amorphous As91Mg9 oxide / ML-r²SCAN (remark: a learned potential made the glass) / energy of formation per atom: -1.88 eV per atom
Si$_{22.2}$Y$_{6.8}$Ta$_{6.8}$O$_{49.4}$N$_{14.8}$ glass / ML-r²SCAN (remark: a learned potential made the glass) / energy of formation per atom: -2.59 eV per atom
Al$_{26.2}$Ta$_{9.9}$Y$_{3.6}$O$_{42.2}$N$_{18.1}$ glass / ML-r²SCAN (remark: a learned potential made the glass) / energy of formation per atom: -2.50 eV per atom
amorphous Si39La38Ta23 oxide / ML-r²SCAN (remark: a learned potential made the glass) / energy of formation per atom: -3.27 eV per atom